Surrogate-model predictions for materials that may not exist (not calculations):

We ran ML-r²SCAN on Pt5Sb2 [C2/m, monoclinic] and found that its B/G ratio is 4.30.